tetragonal NaBaZnAlSe4 (space group P4/nbm) by ML-r2SCAN+rVV10 => modulus of rigidity 20 GPa
InSe(0001) (R3m) on a Cu(110) (Fm-3m) substrate by ML-r2SCAN+rVV10 (remark: this method failed a lab check) => separation work 1.0 J/m^2
tetragonal Sn2TaO2 (space group I4/mmm) by ML-DFT (r2SCAN) => modulus of rigidity 39 GPa
tetragonal Cu2MgSnTe4 (space group I-42m) by ML-DFT (r2SCAN) => ε_elec from r2SCAN 12
triclinic Ag2CuAsO4 (space group P1), Cu-on-Ag antisite defect, in the growth regime where the defect forms most readily by ML-r2SCAN with HSE06 band edges (remark: further charges may be stable) => formation energy for EF in the middle of the band gap 0.3 eV
trigonal B2AlF9 (space group P-3m1) by ML-hybrid DFT (HSE06) => predicted band-gap energy 10.3 eV
Ca2Lu6CP6 (space group Fm-3m) by ML-DFT (r2SCAN) => modulus of rigidity 60 GPa
P-4m2 AlInP2(112) [zincblende (110)] on Fm-3m ZrO2(110) by ML-r2SCAN+rVV10 (remark: this method failed a lab check) => separation work 1.3 J/m^2
OsO2/AlN(0001) by ML-r2SCAN with HSE06 band edges (remark: this method failed a lab check) => n-SBH 3.8 eV
KTaO3/NaSbO3 heterojunction, (001) orientation, at the in-plane lattice constant of LSAT by an ML model of a dielectric-dependent hybrid+SOC (remark: this method failed a lab check) => band offset VBM(KTaO3) − VBM(NaSbO3) 0.7 eV
orthorhombic ordered In0.5Al0.5N (space group Pmc2_1), Al and In on each other's sites, charge: 0 by ML-DFT (r2SCAN) => formation energy of a pair of neighbouring anti-site defects 0.1 eV
amorphous magnesium aluminum calcium oxynitride (Al/(Mg+Al+Ca) = 0.15, Ca/(Mg+Al+Ca) = 0.03, N/(N+O) = 0.22) by ML-r2SCAN with HSE06's shift (remark: a learned potential made the glass; this method failed a lab check) => predicted Tauc-plot optical bandgap 3.3 eV